These calculated values have been blurred a little, so none is exact

Calculations on the 1NN complex of Ga occupying one Hf site with La on the Hf sublattice in Hf0.5Zr0.5O2 in hafnia's polar orthorhombic form, with Hf and Zr in alternate (001) planes with approximate HSE06 (remark: the host may rearrange around Ga_Hf–La_Hf(0)) yield a binding energy of the neutral pair of 1.34 eV. With approximate HSE06, we obtain for substitutional Mn on the Ga site and Ge substituting for Ga side by side in alpha-GaN a pair binding energy at total charge +2 of -0.34 eV. Calculations on the F_O-S_O pair in monoclinic HfO2 with approximate HSE06 (remark: F_O–S_O(+5) may not be converged; a level of F_O–S_O may be missing) yield a binding energy of the complex formed via F_O(+1) + S_O(+4) → F_O–S_O(+5) of -0.58 eV. Calculations on a complex of fluorine in place of one sulfur atom and nitrogen substituting for sulfur in 2H-MoS2 with approximate HSE06 yield a E_B (neutral) of 1.3 eV.